Al0.375Ga0.625As0.0625Sb0.9375/InP on InP(001) / ML-HSE06+SOC (remark: this method failed a lab check) / band offset CBM(InP) − CBM(Al0.375Ga0.625As0.0625Sb0.9375) -0.63 eV
GaSb/AlGaSb (43.75% Al) heterojunction on a (110) InAs substrate / ML-HSE06+SOC (remark: this method failed a lab check) / band offset CBM(Al0.4375Ga0.5625Sb) − CBM(GaSb) 0.26 eV
InGaAs (18.75% In)/InGaAs (56.25% In) heterojunction on a (110) GaAs substrate / ML-HSE06+SOC (remark: this method failed a lab check) / band offset CBM(In0.5625Ga0.4375As) − CBM(In0.1875Ga0.8125As) -0.18 eV
In0.25Al0.6875Ga0.0625As/AlAsP (43.75% P) heterojunction on a (110) Ge substrate / ML-HSE06+SOC (remark: this method failed a lab check) / band offset CBM(AlAs0.5625P0.4375) − CBM(In0.25Al0.6875Ga0.0625As) -0.16 eV
GaAs0.5625P0.4375/In0.4375Ga0.5625P on Al0.9375Ga0.0625As(110) / ML-HSE06+SOC (remark: this method failed a lab check) / band offset CBM(In0.4375Ga0.5625P) − CBM(GaAs0.5625P0.4375) 0.04 eV
HgMgTe (50% Hg)/AlSb heterojunction on a (110) InAs0.6875P0.3125 substrate / ML-HSE06+SOC (remark: this method failed a lab check) / band offset CBM(AlSb) − CBM(Hg0.5Mg0.5Te) 0.49 eV
GaAsSb (75% Sb)/AlSb heterojunction on a (001) Ga0.375Al0.625As substrate / ML-HSE06+SOC (remark: this method failed a lab check) / band offset CBM(AlSb) − CBM(GaAs0.25Sb0.75) -0.24 eV
HgZnSe (6.25% Hg)/In0.4375Al0.1875Ga0.375As heterojunction on a (001) GaAs substrate / ML-HSE06+SOC (remark: this method failed a lab check) / band offset CBM(In0.4375Al0.1875Ga0.375As) − CBM(Hg0.0625Zn0.9375Se) -0.15 eV